Surrogate-model predictions for known or invented materials (not first-principles results).

ML-HSE06 + spin-orbit coupling predicts that In0.5Ga0.5P/In0.25Ga0.75P on GaAs(001) (remark: this method failed a lab check) has a hole barrier from In0.5Ga0.5P into In0.25Ga0.75P of -0.09 eV. ML-HSE06 + spin-orbit coupling gives In0.5Ga0.5P/MgS0.875Se0.125 on GaAs(110) (remark: this method failed a lab check) a hole barrier from In0.5Ga0.5P into MgS0.875Se0.125 of 1.94 eV. ML-HSE06 + spin-orbit coupling gives the AlAs/GaSb0.5625As0.4375 heterojunction, (110) orientation, at the in-plane lattice constant of GaAs (remark: this method failed a lab check) a hole barrier from AlAs into GaAs0.4375Sb0.5625 of -1.35 eV. ML-HSE06 + spin-orbit coupling gives the MgSe/Al0.625In0.375As heterojunction, (001) orientation, at the in-plane lattice constant of InP (remark: this method failed a lab check) a hole barrier from MgSe into In0.375Al0.625As of -1.63 eV. ML-HSE06 + spin-orbit coupling predicts that Al0.6875Ga0.3125As/In0.0625Al0.9375As on GaAs(001) (remark: this method failed a lab check) has a hole barrier from Al0.6875Ga0.3125As into In0.0625Al0.9375As of 0.11 eV. ML-HSE06 + spin-orbit coupling predicts that the In0.625Ga0.375As0.5625Sb0.4375/GaSb heterojunction, (110) orientation, at the in-plane lattice constant of InP (remark: this method failed a lab check) has a hole barrier from In0.625Ga0.375As0.5625Sb0.4375 into GaSb of -0.29 eV. ML-HSE06 + spin-orbit coupling predicts that the Al0.4375In0.5625P/Al0.9375In0.0625As heterojunction, (001) orientation, at the in-plane lattice constant of InP (remark: this method failed a lab check) has a hole barrier from In0.5625Al0.4375P into In0.0625Al0.9375As of -0.18 eV. ML-HSE06 + spin-orbit coupling gives the InP/GaSb0.9375As0.0625 heterojunction, (110) orientation, at the in-plane lattice constant of GaAs0.375Sb0.625 (remark: this method failed a lab check) a hole barrier from InP into GaAs0.0625Sb0.9375 of -1.17 eV. ML-HSE06 + spin-orbit coupling gives In0.25Ga0.75As/AlAs0.8125Sb0.1875 on Ge0.90625Sn0.09375(110) (remark: this method failed a lab check) a hole barrier from In0.25Ga0.75As into AlAs0.8125Sb0.1875 of 0.29 eV. ML-HSE06 + spin-orbit coupling gives the InAs/AlSb0.875P0.125 heterojunction, (001) orientation, at the in-plane lattice constant of In0.625Al0.375As (remark: this method failed a lab check) a hole barrier from InAs into AlP0.125Sb0.875 of -0.18 eV. ML-HSE06 + spin-orbit coupling gives the Al0.125Ga0.875As0.375Sb0.625/Si heterojunction, (001) orientation, at the in-plane lattice constant of Si0.125Ge0.875 (remark: this method failed a lab check) a hole barrier from Al0.125Ga0.875As0.375Sb0.625 into Si of 0.80 eV. ML-HSE06 + spin-orbit coupling gives CdS0.1875Se0.8125/InAs on InP(001) (remark: this method failed a lab check) a hole barrier from CdS0.1875Se0.8125 into InAs of -0.93 eV. ML-HSE06 + spin-orbit coupling predicts that the Ga0.3125Al0.6875P/Zn0.5Mg0.5S0.5Se0.5 heterojunction, (110) orientation, at the in-plane lattice constant of GaAs (remark: this method failed a lab check) has a hole barrier from Al0.6875Ga0.3125P into Zn0.5Mg0.5S0.5Se0.5 of 1.07 eV. ML-HSE06 + spin-orbit coupling predicts that the AlAs/InP0.0625Sb0.9375 heterojunction, (001) orientation, at the in-plane lattice constant of AlAs (remark: this method failed a lab check) has a hole barrier from AlAs into InSb0.9375P0.0625 of -1.87 eV. ML-HSE06 + spin-orbit coupling gives the AlAs0.5P0.3125Sb0.1875/Ga0.625In0.375As heterojunction, (001) orientation, at the in-plane lattice constant of In0.625Ga0.375As (remark: this method failed a lab check) a hole barrier from AlAs0.5P0.3125Sb0.1875 into In0.375Ga0.625As of -0.27 eV. ML-HSE06 + spin-orbit coupling gives the Ge0.28125Si0.71875/Ge0.25Si0.75 heterojunction, (110) orientation, at the in-plane lattice constant of Ge (remark: this method failed a lab check) a hole barrier from Si0.71875Ge0.28125 into Si0.75Ge0.25 of 0.02 eV. ML-HSE06 + spin-orbit coupling gives the GaSb/AlP0.125As0.875 heterojunction, (001) orientation, at the in-plane lattice constant of GaAs (remark: this method failed a lab check) a hole barrier from GaSb into AlAs0.875P0.125 of 1.79 eV. ML-HSE06 + spin-orbit coupling gives the Cd0.5625Zn0.4375Se/GaP0.875As0.125 heterojunction, (001) orientation, at the in-plane lattice constant of Ge0.875Sn0.125 (remark: this method failed a lab check) a hole barrier from Zn0.4375Cd0.5625Se into GaAs0.125P0.875 of -0.68 eV. ML-HSE06 + spin-orbit coupling gives Si0.71875Ge0.28125/Si0.125Ge0.875 on Si0.5Ge0.5(001) (remark: this method failed a lab check) a hole barrier from Si0.71875Ge0.28125 into Si0.125Ge0.875 of -0.53 eV. ML-HSE06 + spin-orbit coupling predicts that the Al0.9375Ga0.0625P0.0625Sb0.9375/AlAs heterojunction, (001) orientation, at the in-plane lattice constant of InP (remark: this method failed a lab check) has a hole barrier from Al0.9375Ga0.0625P0.0625Sb0.9375 into AlAs of 0.86 eV. ML-HSE06 + spin-orbit coupling gives the Al0.25Ga0.75P0.1875Sb0.8125/InP0.75As0.25 heterojunction, (001) orientation, at the in-plane lattice constant of AlSb (remark: this method failed a lab check) a hole barrier from Al0.25Ga0.75P0.1875Sb0.8125 into InAs0.25P0.75 of 0.55 eV. ML-HSE06 + spin-orbit coupling predicts that the In0.8125Ga0.1875As0.6875P0.3125/Al0.25In0.75P heterojunction, (001) orientation, at the in-plane lattice constant of InP (remark: this method failed a lab check) has a hole barrier from In0.8125Ga0.1875As0.6875P0.3125 into In0.75Al0.25P of 0.41 eV. ML-HSE06 + spin-orbit coupling predicts that the In0.6875Ga0.3125As0.5625P0.4375/Mg0.4375Hg0.5625S heterojunction, (001) orientation, at the in-plane lattice constant of InP (remark: this method failed a lab check) has a hole barrier from In0.6875Ga0.3125As0.5625P0.4375 into Hg0.5625Mg0.4375S of 0.97 eV. ML-HSE06 + spin-orbit coupling gives the Al0.6875In0.3125P/Ge0.21875Si0.78125 heterojunction, (110) orientation, at the in-plane lattice constant of Ge (remark: this method failed a lab check) a hole barrier from In0.3125Al0.6875P into Si0.78125Ge0.21875 of -0.84 eV.